Machine-learning estimates, not calculations

KLaO2(10-14) with a rhombohedral LaAlO3(01-12) overlayer | ML-r2SCAN+rVV10 | work of interfacial separation 1 J m⁻²
Pm-3m Ti3AlN(111) on R-3m CuInO2(01-12) | ML-r2SCAN+rVV10 (remark: this method failed a lab check: work of separation) | work of interfacial separation 3.2 J m⁻²
Rh(111) bonded to Sr-terminated SrMoO3(001) | ML-r2SCAN+rVV10 (remark: this method has passed no lab check, and failed one on pairs that react) | work of separation (WoS) 1.6 J m⁻²
P63/mmc ScTe(10-13) on P-3m1 CaZn2As2(0001) | ML-r2SCAN+rVV10 (remark: this method failed a lab check: work of separation) | work of interfacial separation 1.3 J m⁻²
BaS(100) with a CoF2(101) overlayer | ML-r2SCAN+rVV10 | work of interfacial separation 0.8 J m⁻²
Co(0001) bonded to MoO3(100) | ML-r2SCAN+rVV10 (remark: this method failed a lab check: a work of adhesion's change between two substrates) | work of separation (WoS) 1.3 J m⁻²
CuS2(110) with a RuAl(110) overlayer | ML-r2SCAN+rVV10 | work of interfacial separation 2.7 J m⁻²
HoRh(100) with a CoSi2(111) overlayer | ML-r2SCAN+rVV10 | work of interfacial separation 4.3 J m⁻²
P42/mnm MgH2(100) on F-43m ZnSe(110) | ML-r2SCAN+rVV10 | work of interfacial separation 0.6 J m⁻²
PbS(100) with a Ti2O(0001) overlayer | ML-r2SCAN+rVV10 (remark: this method failed a lab check: work of separation) | work of interfacial separation 3.2 J m⁻²
rhombohedral Al2O3(0001) with a TaAs(001) overlayer | ML-r2SCAN+rVV10 (remark: this method failed a lab check: work of separation) | work of interfacial separation 1.5 J m⁻²
KMgF3(110) with a HfPdSn(110) overlayer | ML-r2SCAN+rVV10 | work of interfacial separation 0.8 J m⁻²
NbO(100) with a Ta2C(10-10) overlayer | ML-r2SCAN+rVV10 | work of interfacial separation 5.2 J m⁻²
SrO(100) with a SrNbO3(101) overlayer | ML-r2SCAN+rVV10 (remark: this method failed a lab check: work of separation) | work of interfacial separation 1.4 J m⁻²
LiI(100) with a LaSn3(100) overlayer | ML-r2SCAN+rVV10 (remark: this method failed a lab check: work of separation) | work of interfacial separation 0.5 J m⁻²
LaOBr(001) with a GaAs(100) overlayer | ML-r2SCAN+rVV10 | work of interfacial separation 0.4 J m⁻²
CaO(100) with an Ir2Si(100) overlayer | ML-r2SCAN+rVV10 (remark: this method failed a lab check: work of separation) | work of interfacial separation 1.7 J m⁻²
NaLuS2(10-14) with a TaP(103) overlayer | ML-r2SCAN+rVV10 (remark: this method failed a lab check: work of separation) | work of interfacial separation 0.6 J m⁻²
Pm-3m Ti3AlC(110) on Fm-3m Al(111) | ML-r2SCAN+rVV10 | work of interfacial separation 3.6 J m⁻²
MgB2(0001) with a Zr5Si3(0001) overlayer | ML-r2SCAN+rVV10 | work of interfacial separation 5 J m⁻²
LaSeF(10-12) with a BaMoO3(110) overlayer | ML-r2SCAN+rVV10 (remark: this method failed a lab check: work of separation) | work of interfacial separation 1.6 J m⁻²
P63/mmc Zr3Al3C5(0001) on I4/m Nb5Se4(110) | ML-r2SCAN+rVV10 | work of interfacial separation 1.4 J m⁻²
P42/mnm MgH2(110) on Fm-3m PbTe(110) | ML-r2SCAN+rVV10 | work of interfacial separation 0.6 J m⁻²
LaOF(001) with a HfN(100) overlayer | ML-r2SCAN+rVV10 (remark: this method failed a lab check: work of separation) | work of interfacial separation 1.5 J m⁻²